Machine-learning estimates, not calculations

Formula & Method & Remark & Work of separation [J/m²] \\
\hline
In (110) on P2O5 (100) & ML-predicted r²SCAN+rVV10 & this method failed a lab check: work of separation & 0.27 \\
Pd3B (001) on Hf (0001) & ML-predicted r²SCAN+rVV10 & - & 4.36 \\
Pm-3m ScPd3(111) on Pm-3m ZrRh3(100) & ML-predicted r²SCAN+rVV10 & - & 3.76 \\
Rb2O (111) on RbHoO2 (10-11) & ML-predicted r²SCAN+rVV10 & - & 0.46 \\